A fitted model's guesses for materials that may not exist

Cr3In2Sc (P21, No. 4) | ML-r2SCAN | interband part of Im ε(ω) at a photon energy of 3 eV: 16
NbZn2Zr (P4/mmm, No. 123) | ML-r2SCAN | interband part of Im ε(ω) at a photon energy of 3 eV: 16
Au3Fe4RhSc4Y6 (P3, No. 143) | ML-r2SCAN | interband part of Im ε(ω) at a photon energy of 3 eV: 12
Cu2InMg8 (C2/m, No. 12) | ML-r2SCAN | interband part of Im ε(ω) at a photon energy of 3 eV: 4.8
YGd2Fe2Al7 (R-3m) | ML-r2SCAN | interband part of Im ε(ω) at a photon energy of 3 eV: 16
Hf3Ga3Rh3Au (P4/nmm) | ML-r2SCAN | interband part of Im ε(ω) at a photon energy of 3 eV: 16
TbCo2B2C (I4/mmm) | ML-r2SCAN | interband part of Im ε(ω) at a photon energy of 3 eV: 12
Al12In3Mg9PbPd3 (R-3m, No. 166) | ML-r2SCAN | interband part of Im ε(ω) at a photon energy of 3 eV: 13
Bi12InNi4 (Im-3, No. 204) | ML-r2SCAN | interband part of Im ε(ω) at a photon energy of 3 eV: 16
Co2Rh3Zr (P4/mmm, No. 123) | ML-r2SCAN | interband part of Im ε(ω) at a photon energy of 3 eV: 21
Ag3Fe2Ga8Rh3 (P-3m1, No. 164) | ML-r2SCAN | interband part of Im ε(ω) at a photon energy of 3 eV: 13
Au3Ga4Nb16Zn (Imm2, No. 44) | ML-r2SCAN | interband part of Im ε(ω) at a photon energy of 3 eV: 19
CoMgNPt2 (P4/mmm, No. 123) | ML-r2SCAN | interband part of Im ε(ω) at a photon energy of 3 eV: 12
La6Rh3Pt (P21/m) | ML-r2SCAN | interband part of Im ε(ω) at a photon energy of 3 eV: 14
PrZn3 (Pnma, No. 62) | ML-r2SCAN | interband part of Im ε(ω) at a photon energy of 3 eV: 15
La6AgSi2 (Immm) | ML-r2SCAN | interband part of Im ε(ω) at a photon energy of 3 eV: 10
Y3Cr3NiGe12 (I23) | ML-r2SCAN | interband part of Im ε(ω) at a photon energy of 3 eV: 21
Ca3SrAl8 (R3m) | ML-r2SCAN | interband part of Im ε(ω) at a photon energy of 3 eV: 13
Ni2PtGe2 (Cmc21) | ML-r2SCAN | interband part of Im ε(ω) at a photon energy of 3 eV: 13
ZrPd5Au6 (Cmmm) | ML-r2SCAN | interband part of Im ε(ω) at a photon energy of 3 eV: 14
CrRh4PdIn2 (P4/mmm) | ML-r2SCAN | interband part of Im ε(ω) at a photon energy of 3 eV: 14
Ag2Ba3 (I4/mmm, No. 139) | ML-r2SCAN | interband part of Im ε(ω) at a photon energy of 3 eV: 7.7
Al4Ca2Ga3Mg3Pt18 (Fmmm, No. 69) | ML-r2SCAN | interband part of Im ε(ω) at a photon energy of 3 eV: 12
GaMgPd (P-62m, No. 189) | ML-r2SCAN | interband part of Im ε(ω) at a photon energy of 3 eV: 9